Machine-learning estimates, not calculations

Within estimated HSE06, the nearest-neighbour pair of S occupying one O site and substitutional W on the Zr site in monoclinic ZrO2 (P21/c) (remark: shallow levels aren't counted) is found to have a (-1/-2) level measured from the valence band maximum of 4.99 eV.

Oxygen at a carbon site paired with a zinc atom occupying a carbon site in 4H-SiC was studied in ML-HSE06 (remark: shallow levels aren't counted), where its thermodynamic charge transition level (+2/+1) from the valence band equals 0.46 eV.

F on interstitial sites with charge +1 in θ-Al2O3 was studied in ML-predicted HSE06, where its migration energy equals 1.83 eV.

Within estimated HSE06, interstitial Cu directly beside a single Ag atom replacing La in rhombohedral LaAlO3 (remark: shallow levels aren't counted) is found to have a transition level above valence band (+3/+2) of 0.27 eV.

Within surrogate HSE06, the nearest-neighbour configuration of the Sr-on-Si substitution and C occupying one N site in β-Si3N4 is found to have a binding energy (positive if they attract) (C_N(+1) + Sr_Si(+1) → C_N–Sr_Si(+2)) of 2.12 eV.

A S_N substitution beside Ca at a B site in cubic BN was studied in ML-predicted HSE06, where its energy released by the reaction Ca_B(0) + S_N(+1) → Ca_B–S_N(+1) equals 0.48 eV.

Within estimated HSE06, P occupying one O site in the first coordination shell of Ba at a site normally held by Hf in monoclinic HfO2 (P21/c) is found to have a binding energy (attraction positive) for Ba_Hf(-2) + P_O(+1) → Ba_Hf–P_O(-1) of 1.73 eV.

Within estimated r2SCAN, the Se_N-V_N pair carrying total charge +2 in AlN (P63mc) (wurtzite) is found to have a migration energy of 4.8 eV.

Within ML-HSE06, the La_Zr-N_i pair in HfZrO4 (Pc) (an ordered alloy) is found to have a fixed-charge binding energy (q = +2) of 0.89 eV.

Within ML-estimated HSE06, a nearest-neighbor pair of an extra, interstitial sodium atom and a lithium interstitial in wurtzite GaN is found to have a binding energy (positive if they attract) (Li_i(+1) + Na_i(+1) → Li_i–Na_i(+2)) of -0.29 eV.

O on Zn's site next to Sn on Zn's site in wurtzite ZnO (P63mc) was studied in surrogate HSE06 (remark: shallow levels aren't counted), where its transition level above valence band (+2/+1) equals 1.34 eV.

Ag on Ga's site next to interstitial Ga in monoclinic Ga2O3 was studied in ML-HSE06 (remark: shallow levels aren't counted), where its E(+2/+1) − E_VBM equals 0.8 eV.

Within surrogate HSE06, Cl on Si's site next to interstitial O in silicon is found to have a complex binding energy, Cl_Si(+1) + O_i(0) → Cl_Si–O_i(+1) of 0.83 eV.

An Al atom occupying a Ge site next to substitutional P on the O sublattice in alpha-quartz GeO2 (P3121) was studied in ML-estimated HSE06 (remark: shallow levels aren't counted), where its position of the +4/+2 level above the VBM equals 1.34 eV.

Within ML-predicted r2SCAN, mobile interstitial Ag carrying total charge 0 in diamond is found to have a migration barrier of 1.87 eV.

Within ML-estimated HSE06, the Fe_Sc-Te_O complex in bixbyite Sc2O3 (remark: shallow levels aren't counted) is found to have a (+5/+4) level measured from the valence band maximum of 0.06 eV.